These calculated values have been blurred a little, so none is exact.

Our approximate DFT-r2SCAN estimate of the transition level ε(0/-) measured from the VBM for the vacancy–F complex (VO–FO) in wurtzite BeO is about 6.55 eV.
With exchange and correlation described by approximate DFT-HSE06, the transition level ε(0/2-) measured down from the CBM for the O–O complex (O_i–O_i) in 4H-SiC is 0.2 eV.
Entry for ScZn12 on Si(001) (remark: this method failed its lab check): approximate r2SCAN with HSE06 band edges φ_Bp = 0.97 eV.
The approximate PBE0 value of the transition level ε(+/-) measured from the VBM for the H–Si complex (H_i–Si_Ge) in alpha-quartz GeO2 (P3_121) (remark: the host may rearrange around Si_Ge–H_i(-1)) is 4.9 eV.
In this work, the transition level ε(2+/0) measured down from the CBM for the Sn–Hf complex (SnGa–HfGa) in beta-Ga2O3 (C2/m) (remark: at or just beyond a band edge in HSE06) at the approximate DFT-HSE06 level is about 0.22 eV.
Estimated ideal work of separation with unrelaxed surfaces for largely disordered Hf3Pt on amorphous ZrO2 (remark: a learned potential made the glass) (approximate DFT-r2SCAN): 4.68 J/m2.
In approximate r2SCAN (VASP, relaxed), the E_seg relative to the bulk associated with the arsenic dopant replacing silicon at site 3 of atomic plane 4 (coordinated by 4 Si) at the interface between silicon and amorphous Ti0.50Si0.50, wide sample 1 is about -0.41 eV.
Note that the approximate DFT-HSE06 band offset CBM(In0.25Ga0.75As) − CBM(GaAs) for the In0.25Ga0.75As/GaAs(001) interface is -0.4 eV.
Property: transition level ε(-/2-) measured from the VBM; system: the vacancy–Zn complex (VGa–ZnGa) in CuAu-I ordered In0.5Ga0.5As (P-4m2, an ordered alloy) (remark: Zn_Ga–v_Ga(-1) can rearrange into a lower defect; Zn_Ga–v_Ga(-2) is lower with its parts further apart; the host may rearrange around Zn_Ga–v_Ga(-2); Zn_Ga–v_Ga can rearrange into a lower defect); approximate DFT-HSE06 value: about -0.10 eV.
If you need the segregation energy relative to bulk germanium for Al in place of Ge or Si at the interface of Ge on Si(111) (1.95×10¹⁴ per cm²), approximate DFT-r2SCAN gives 0.03 eV.
Our approximate r2SCAN+rVV10 estimate of the work of separation W_sep for a film of ZrO2(111) [Fm-3m] on AgScO2(0001) [R-3m] is 1.2 J/m2.
Turning to the O–Hf complex (ON–HfSi) in beta-Si3N4 (P6_3/m), the approximate DFT-r2SCAN metastable transition level ε(2-/3-) measured from the VBM amounts to 3.1 eV.
The approximate DFT-HSE06 E_b for Fermi level in the middle of the gap (isolated defects minus complex) for the Sb–N complex (SbSn–NO) in rutile SnO2 is -0.12 eV.
The transition level ε(5+/3+) measured from the VBM that approximate DFT-r2SCAN assigns to the N–F complex (NO–FO) in hafnon (HfSiO4) (remark: F_O–N_O(+5) may not be converged; the host may rearrange around F_O–N_O(+5)) is about -0.34 eV.
The approximate DFT-r2SCAN data give the upper limit of the migration energy for three-dimensional diffusion for Au diffusing interstitially in rutile SnO2 (q=+1) as 0.6 eV.
